Calculated results with some random noise added

* 4H-SiC, nearest-neighbor pair of a Si vacancy and Cl substituting for C: approximate HSE06 (remark: v_Si can rearrange into a lower defect) binding energy of the +2 complex 4.98 eV
* beta-Ga2O3 [C2/m], Li substituting for Ga and Cl substituting for O side by side: approximate HSE06 binding energy for Cl_O(+1) + Li_Ga(0) → Cl_O–Li_Ga(+1) 1.13 eV
* hexagonal La2O3, Ge_La substitutional defect and N substituting for O side by side: approximate HSE06 (remark: the host may rearrange around N_O(+1)) stabilization energy of the pair in Ge_La(+1) + N_O(+1) → Ge_La–N_O(+2) 1.1 eV
* ferroelectric orthorhombic HfO2, interstitial H: approximate HSE06 ε(+1/-1) − E_V 3.7 eV
* α-Al2O3 [R-3c], one La atom in place of a host Al atom paired with F substituting for O at nearest-neighbour distance: approximate HSE06 energy of the +2/+1 transition above the valence band top 0.48 eV
* silicon, extra, interstitial N atom beside S in place of one Si atom: approximate HSE06 (remark: at or just beyond a band edge in HSE06) distance of the 0/-1 level below the conduction band 0.35 eV
* baddeleyite (ZrO2), C_O-Ga_Zr complex: approximate HSE06 (remark: the host may rearrange around C_O(+4)) stabilization energy of the pair in C_O(+4) + Ga_Zr(-1) → C_O–Ga_Zr(+3) 3.28 eV
* wurtzite AlN, C replacing a N atom paired with a missing Al atom: approximate HSE06 (remark: C_N–v_Al can rearrange into a lower defect) thermodynamic charge transition level (-2/-3) from the valence band 3.17 eV
* HfZrO4 [Pc], substitutional Sc on the Hf site next to one La atom in place of a host Zr atom, an ordered alloy: approximate HSE06 energy gain upon La_Zr(-1) + Sc_Hf(-1) → La_Zr–Sc_Hf(-2) -0.65 eV
* alpha-quartz SiO2 [P3221], C on Si's site next to Zr on Si's site: approximate HSE06 thermodynamic charge transition level (0/-1) from the valence band 6.32 eV
* cubic Sc2O3, Si replacing a Sc atom next to a missing O atom: approximate HSE06 transition level above valence band (+3/+2) 3.64 eV
* wurtzite GaN [P63mc], carbon on the gallium site next to substitutional iron on the gallium sublattice: approximate HSE06 binding energy (positive if they attract) (Fermi level at the conduction band's bottom) 0.96 eV